Estimated by a model fitted to DFT

* WB$_{2}$(10$\bar{1}$2) [P6$_{3}$/mmc] grown on AlB$_{2}$(0001) [P6/mmm]: surrogate r²SCAN+rVV10 work of separation 3.3 J m-2
* Ca$_{3}$BiN(110) [Pm$\bar{3}$m] grown on Sc$_{2}$Te$_{3}$(001) [Fddd]: surrogate r²SCAN+rVV10 work of separation 0.8 J m-2